Estimates for ideal, clean interfaces

cubic RbF(100) with an orthorhombic GeSe(001) overlayer; ML-estimated r²SCAN+rVV10; work of separation 0.2 J/m²
cubic ZrRh<sub>3</sub>(111) with a cubic ZrMo<sub>2</sub>(111) overlayer; ML-estimated r²SCAN+rVV10; work of separation 5.3 J/m²
rhombohedral RbLuSe<sub>2</sub>(10-14) with a fcc Au(111) overlayer; ML-estimated r²SCAN+rVV10 (remark: this method failed a lab check: work of separation); work of separation 0.78 J/m²
NaCl-type LiH(100) with an orthorhombic Nb<sub>5</sub>B<sub>6</sub>(010) overlayer; ML-estimated r²SCAN+rVV10 (remark: this method failed a lab check: work of separation); work of separation 1.52 J/m²
monoclinic Pb<sub>2</sub>O<sub>3</sub>(100) with a cubic Co<sub>2</sub>MnSi(110) overlayer; ML-estimated r²SCAN+rVV10 (remark: this method failed a lab check: work of separation); work of separation 1.79 J/m²
P63mc Ru7B3(0001) on Pm-3m VTc(111); ML-estimated r²SCAN+rVV10; work of separation 5.32 J/m²
rhombohedral KLaO<sub>2</sub>(0001) with a cubic GaP(111)B overlayer; ML-estimated r²SCAN+rVV10; work of separation 0.66 J/m²
Fm-3m TaN(100) on Fm-3m PbTe(110); ML-estimated r²SCAN+rVV10 (remark: this method failed a lab check: work of separation); work of separation 1.09 J/m²
cubic Mo<sub>3</sub>Ge(111) with an AlB2-type YSi<sub>2</sub>(11-20) overlayer; ML-estimated r²SCAN+rVV10; work of separation 3.64 J/m²
P6/mmm ScB2(10-11) on I4/mmm TiH2(101); ML-estimated r²SCAN+rVV10; work of separation 2.35 J/m²
rhombohedral Ba<sub>2</sub>NF(0001) with an orthorhombic W<sub>2</sub>C(101) overlayer; ML-estimated r²SCAN+rVV10 (remark: this method failed a lab check: work of separation); work of separation 1.44 J/m²
interface between Ca(111) and MgB<sub>2</sub>(10−11); ML-estimated r²SCAN+rVV10 (remark: this method has passed no lab check, and failed one on pairs that react); work of separation 1.79 J/m²